Surrogate-model predictions

ML-estimated r2SCAN+rVV10 run on Li(100) [Im3̄m]/HfO₂(100) [Pca2₁] interface (remark: this method failed a lab check: work of separation) finished: work of separation = 1.47 J/m²
ML-estimated r2SCAN+rVV10 run on RbI(100) [Fm3̄m]/CsAu(100) [Pm3̄m] interface finished: work of separation = 0.24 J/m²